Machine-learning estimates, not calculations

[ML-r2SCAN+rVV10] Bi₂Ru₂O₇(111) [Fd-3m] with a Nb₃Ge(100) [Pm-3n] overlayer: work of separation = 4.04 J m-2
[ML-r2SCAN+rVV10] BiVO₄(110) [C2/c] with a Cu(100) [Fm-3m] overlayer (remark: this method failed a lab check: work of separation): work of separation = 0.99 J m-2
[ML-r2SCAN+rVV10] Cs₂SnCl₆(100) [Fm-3m] with a GaN(10-10) [P6₃mc] overlayer: work of separation = 0.35 J m-2
[ML-r2SCAN+rVV10] Nb₃Si₂(100) [P4/mbm] with a PtAl(110) [P2₁3] overlayer: work of separation = 4.21 J m-2
[ML-r2SCAN+rVV10] CsS(011) [Immm] with a LuPd(100) [Pm-3m] overlayer (remark: this method failed a lab check: work of separation): work of separation = 1.86 J m-2
[ML-r2SCAN+rVV10] Mg(10-10) [P6₃/mmc] with a NiSi(011) [Pnma] overlayer: work of separation = 2.68 J m-2
[ML-r2SCAN+rVV10] TiSe(10-10) [P6₃/mmc] with a WP₂(010) [Cmc2₁] overlayer: work of separation = 0.89 J m-2
[ML-r2SCAN+rVV10] NbO(100) [Pm-3m] with a Bi(01-12) [R-3m] overlayer: work of separation = 2.26 J m-2
[ML-r2SCAN+rVV10] Pnnm OsSb2(101) on Cmc21 Ag2GeS3(100): work of separation = 0.92 J m-2
[ML-r2SCAN+rVV10] K(110) on Al-ended Ti2AlC(0001) (211 MAX structure) (remark: this method has passed no lab check, and failed one on pairs that react): work of separation = 0.73 J m-2
[ML-r2SCAN+rVV10] Cu(111) on Ta-ended Ta2N(10−11) (ε-Fe2N structure) (remark: this method has passed no lab check, and failed one on pairs that react): work of separation = 3.89 J m-2
[ML-r2SCAN+rVV10] Cmc21 Sr2Nb2O7(010) on P-62m CaP(10-10): work of separation = 1.14 J m-2
[ML-r2SCAN+rVV10] NaBr(100) [Fm-3m] with a FeAl₃Si₂(001) [Pbcn] overlayer (remark: this method failed a lab check: work of separation): work of separation = 0.41 J m-2
[ML-r2SCAN+rVV10] Ti₂GaC(10-10) [P6₃/mmc] with a LaSb(100) [Fm-3m] overlayer: work of separation = 1.36 J m-2
[ML-r2SCAN+rVV10] BaZnOS(110) [Cmcm] with a NbRu(101) [P4/mmm] overlayer (remark: this method failed a lab check: work of separation): work of separation = 2.57 J m-2
[ML-r2SCAN+rVV10] Pm-3m NiAl(111) on I-42d CaGeN2(110) (remark: this method failed a lab check: work of separation): work of separation = 2.23 J m-2